Estimates for ideal, clean interfaces

## RuAl(111)/hexagonal BN(0001) interface
estimated r²SCAN+rVV10 results
remark: this method failed a lab check: work of separation
work of separation per unit area: 0.86 J m-2

## ZrTe3(001)/TiIr3(100) interface
estimated r²SCAN+rVV10 results
work of separation per unit area: 2.32 J m-2

## Sr3P4(110)/ZnP2(001) interface
estimated r²SCAN+rVV10 results
work of separation per unit area: 0.81 J m-2

## BaAg5(0001)/Ta5N6(0001) interface
estimated r²SCAN+rVV10 results
work of separation per unit area: 1.95 J m-2

## Mo3B2(201)/Zr(0001) interface
estimated r²SCAN+rVV10 results
work of separation per unit area: 4.67 J m-2

## Tm(10-10)/WTe2(001) interface
estimated r²SCAN+rVV10 results
work of separation per unit area: 1.68 J m-2

## P63/mcm Y5Ge3(0001) on P-3m1 Ti2O(10-10)
estimated r²SCAN+rVV10 results
work of separation per unit area: 2.97 J m-2

## rock-salt NbN(100)/SrSi6N8(010) interface
estimated r²SCAN+rVV10 results
remark: this method failed a lab check: work of separation
work of separation per unit area: 1.78 J m-2

## Nb2C(01−11) covered by TiN(001)
estimated r²SCAN+rVV10 results
remark: this method has passed no lab check, and failed one on pairs that react
interface separation energy: 2.9 J m-2

## Nb3B4(001)/P(010) interface
estimated r²SCAN+rVV10 results
remark: this method failed a lab check: work of separation
work of separation per unit area: 2.55 J m-2

## ThRh3(110)/Li2AgSb(110) interface
estimated r²SCAN+rVV10 results
remark: this method failed a lab check: work of separation
work of separation per unit area: 2.56 J m-2

## Cs(100)/CsBr(110) interface
estimated r²SCAN+rVV10 results
remark: this method failed a lab check: work of separation
work of separation per unit area: 0.25 J m-2

## Pt2B(10-10)/LaYO3(110) interface
estimated r²SCAN+rVV10 results
remark: this method failed a lab check: work of separation
work of separation per unit area: 1.6 J m-2

## Pnma NiGe(001) on Pm-3m SrTiO3(100)
estimated r²SCAN+rVV10 results
remark: this method failed a lab check: work of separation
work of separation per unit area: 1.04 J m-2

## MoC(10-10)/PtGeSe(010) interface
estimated r²SCAN+rVV10 results
remark: this method failed a lab check: work of separation
work of separation per unit area: 1.38 J m-2

## CdTe(110)/BaAu2P4(001) interface
estimated r²SCAN+rVV10 results
work of separation per unit area: 0.59 J m-2

## Ir(110)/Nb5Si3(110) interface
estimated r²SCAN+rVV10 results
work of separation per unit area: 5.68 J m-2

## RbNdS2(10-14)/RbSmSe2(10-14) interface
estimated r²SCAN+rVV10 results
work of separation per unit area: 0.89 J m-2

## β-Co(111)/Sr(0001) interface
estimated r²SCAN+rVV10 results
work of separation per unit area: 2.2 J m-2

## ZrW2(100)/Sb(0001) interface
estimated r²SCAN+rVV10 results
work of separation per unit area: 2.82 J m-2

## PdCu3(100)/cubic ZnS(100) interface
estimated r²SCAN+rVV10 results
remark: this method failed a lab check: work of separation
work of separation per unit area: 1.64 J m-2

## Mo(100)/SrGa4(103) interface
estimated r²SCAN+rVV10 results
work of separation per unit area: 3.16 J m-2

## YI3(0001)/Cu2HgSiS4(010) interface
estimated r²SCAN+rVV10 results
work of separation per unit area: 0.23 J m-2

## Hf(10-10)/SnTe(110) interface
estimated r²SCAN+rVV10 results
remark: this method failed a lab check: work of separation
work of separation per unit area: 2.17 J m-2